Estimates, from a fitted model

Table. ML-estimated band-gap energy [eV].
ordered GeSe0.75S0.25 is 1.27
Na3Y(PO4)2 is 7.20
BrH3Sr2 is 3.11
Bi2CaTe4 is 0.34
Cu4Fe2Ge3S10 is 1.57
monoclinic Sr0.96Mg0.04TiSiO5 (P21/c, #14) is 3.54
B6Ba2CdS12 is 3.15
Ba2GdIn0.94Ga0.06Se5 is 2.25
Mg(BeSi)2 is 0.80
Sn0.6Eu0.001FI1.399 is 2.49
K2Pr2CrSbSe7 is 1.10
I3Sc is 2.76
Na3HoP2O8 is 7.08
La0.94Sc0.06VO3 is 1.07
Y1.22In0.78O3 is 4.10
Se4SrTb2 is 2.20
Zn2Mo2.7V0.3Se8 is 0.81
Ba4AlAgSe6 is 2.65
CaAu1.7B0.3F8 is 3.42
PbTe0.99Pd0.01 is 0.30
Sr1.03Te0.15Se0.85 is 3.66
As2S6SiTl2 is 2.10
BaMnP2 is 0.56
BaCa3(GeO3)4 (Pnma) is 4.30
CsH2CBr5 is 4.07
BaNb6O16 is 3.37
Cl4HgNa2 is 4.01
Na1.9Rb0.1CO3 is 6.07
YPdBi0.01Sb0.99 is 0.22
S7Ta2Zr is 0.81
Ag2Hg2O4Sr is 2.04
Li14Zr3Ag2O14 is 4.21